Crystal	Space group	Theory	Young's modulus E [GPa]
Zn2Pt7Au	I4/mmm	ML-r2SCAN	154
In4Te3	R-3m	ML-r2SCAN+rVV10	44.2
HgSc2HfTe6	I41/amd	ML-r2SCAN+rVV10	50
Sn4Mn2BaO11	C2/m	ML-r2SCAN	172
Ga3Pd2Rh	P4/mmm	ML-r2SCAN	111
Pt2IrMg8	C2/m	ML-r2SCAN	78
Be8CuS7Si8N24	P1	ML-r2SCAN	218
CuMnSb2	P-3m1	ML-r2SCAN	81
MoVTi3	P21/m	ML-r2SCAN	139
Hg4Ta3Ti6C6	C2	ML-r2SCAN	229
GaMnSm	P4/nmm	ML-r2SCAN	109
Zr6IrS12	Amm2	ML-r2SCAN	85
Y3Sc9Mn3Pt	P4	ML-r2SCAN	74
BeAu2	P-3m1	ML-r2SCAN+rVV10	79
PdSnNi2Ga2In2O12	Fdd2	ML-r2SCAN+U	188
AuScBN	P4/nmm	ML-r2SCAN	183
Ga3RhPt2Zr3	P-62m	ML-r2SCAN	183
MoCr2Sr3BaSe2O14	Pna21	ML-r2SCAN+U	96
Sc4CSe	C2/c	ML-r2SCAN	98
GaV2Al4GdCa2	P321	ML-r2SCAN	104
RhZn5	Cmmm	ML-r2SCAN	116
Ni2Y4Ca10Sr3O20	R3	ML-r2SCAN	167
Ca5MgGd4Ru12O36	P-1	ML-r2SCAN	187
Sn2AgGaMn2CaBa3	I4mm	ML-r2SCAN	47.7
RhTl2Cl6	R-3	ML-r2SCAN+rVV10	23.7
W2MgZn3V4	P-4m2	ML-r2SCAN	177
CaFe4C	P6/mmm	ML-r2SCAN	183
Mo7Ta16CrO48	P1	ML-r2SCAN+U	219
Zn2Y3Si4	C2/m	ML-r2SCAN	166
HfK4Sb2F14	P-1	ML-r2SCAN	33.5
CaThAsN	P4/nmm	ML-r2SCAN	93
SnSbO3F	P21/c	ML-r2SCAN+rVV10	51